Machine-learning estimates, not calculations

wurtzite OZn (P6_3mc), Se(O)-Co(i) pair
functional: ML-HSE
binding energy (neutral pair from neutral constituents, positive if bound): 0.08 eV

α-CaF2, Te(F)-V(F) pair
functional: ML-HSE
binding energy (Te(F)^+ + V(F)^+ ⇌ (Te(F)–V(F))^2+, positive if bound): 0.89 eV

rutile O2Ti (P4_2/mnm), Ca(Ti)-Mg(Ti) pair
functional: ML-HSE
binding energy (Ca(Ti)^0 + Mg(Ti)^0 ⇌ (Ca(Ti)–Mg(Ti))^0, positive if bound): 0.61 eV

diamond cubic Si, Co(i)-Li(i) pair
functional: ML-HSE
binding energy (Co(i)^+ + Li(i)^+ ⇌ (Co(i)–Li(i))^2+, positive if bound): -0.28 eV